Approximate values from a learned model for real and hypothetical materials (not simulated directly):

Formula	Method	Remark	n-type Schottky barrier [eV]
P6322 Ni3N(10-11) on P-3m1 HfSe2(0001)	ML-r2SCAN+rVV10 with HSE06 band edges	this method failed a lab check	0.21
PdGa(100)/HgCdTe$_{2}$(001) [zincblende (100)] contact	ML-r2SCAN+rVV10 with HSE06 band edges	this method failed a lab check	-0.12
AlB$_{2}$(10-11)/Li$_{2}$O(111) contact	ML-r2SCAN+rVV10 with HSE06 band edges	this method failed a lab check	4.25
Fm-3m Au(110) on Pnma LaScO3(100)	ML-r2SCAN+rVV10 with HSE06 band edges	this method failed a lab check	3.26
NbIr$_{3}$(110)/Ag$_{2}$BaSnS$_{4}$(001) contact	ML-r2SCAN+rVV10 with HSE06 band edges	this method failed a lab check	1.05
ScGe$_{2}$(010)/CdF$_{2}$(111) contact	ML-r2SCAN+rVV10 with HSE06 band edges	this method failed a lab check	0.04
IrSi(011)/HfSe$_{3}$(001) contact	ML-r2SCAN+rVV10 with HSE06 band edges	this method failed a lab check	0.18
NbSe$_{2}$(0001)/PbCl$_{2}$(100) contact	ML-r2SCAN+rVV10 with HSE06 band edges	this method failed a lab check	1.94